Task: estimate the ML-DFT-HSE06 result for V on Hf's site in Hf2TiS6 (C2/m) (remark: further charges may be stable).
Answer: charge-state transition level (1+/0) referenced to the VBM 0.12 eV

Task: estimate the ML-DFT-HSE06 result for the point defect N<sub>i</sub> in Sr<sub>3</sub>CrN<sub>4</sub> (Pmn2<sub>1</sub>) (remark: further charges may be stable).
Answer: charge-state transition level (1+/0) referenced to the VBM 0.71 eV

Task: estimate the ML-DD-RSH-CAM result for the point defect V<sub>F</sub> in Tl<sub>4</sub>Zn<sub>3</sub>F<sub>10</sub> (I4/mmm) (remark: further charges may be stable).
Answer: charge-state transition level (1+/0) referenced to the VBM 4.78 eV

Task: estimate the ML-r2SCAN with HSE06 band edges result for the point defect Ca<sub>Y</sub> in CaY<sub>2</sub>S<sub>4</sub> (Fd-3m) (remark: further charges may be stable).
Answer: charge-state transition level (1+/0) referenced to the VBM 0.38 eV

Task: estimate the ML-r2SCAN+rVV10 with HSE06 band edges result for F on S's site in SiSeS (Cmmm) (remark: further charges may be stable).
Answer: charge-state transition level (1+/0) referenced to the VBM 1.13 eV

Task: estimate the ML-DFT-HSE06 result for the point defect V<sub>O</sub> in SrHfO<sub>3</sub> (P2/m) (remark: further charges may be stable).
Answer: charge-state transition level (1+/0) referenced to the VBM 4.46 eV

Q: What does ML-DFT-HSE06 give for the point defect H<sub>i</sub> in Gd<sub>2</sub>S<sub>3</sub> (I4<sub>1</sub>/acd) (remark: further charges may be stable)?
A: The charge-state transition level (1+/0) referenced to the VBM is 1.83 eV.

Q: What does ML-DFT-HSE06 give for Cr on N's site in ScCrN3 (P21/m) (remark: further charges may be stable)?
A: The charge-state transition level (1+/0) referenced to the VBM is 1.31 eV.

Task: estimate the ML-DFT-HSE06 result for the point defect S<sub>Ba</sub> in BaAg<sub>2</sub>HfS<sub>4</sub> (I222) (remark: further charges may be stable).
Answer: charge-state transition level (1+/0) referenced to the VBM 0.01 eV

Task: estimate the ML-DFT-HSE06 result for the point defect V<sub>Mg</sub> in MgTiWO<sub>6</sub> (P-31c) (remark: further charges may be stable).
Answer: charge-state transition level (1+/0) referenced to the VBM 1.22 eV

Task: estimate the ML-r2SCAN+rVV10 with HSE06 band edges result for the point defect F<sub>O</sub> in PdSeO<sub>3</sub> (C2/m) (remark: further charges may be stable).
Answer: charge-state transition level (1+/0) referenced to the VBM 1.23 eV

Task: estimate the ML-DFT-HSE06 result for the point defect Sb<sub>Ge</sub> in GeSe<sub>2</sub> (P2<sub>1</sub>/c) (remark: further charges may be stable).
Answer: charge-state transition level (1+/0) referenced to the VBM 1.19 eV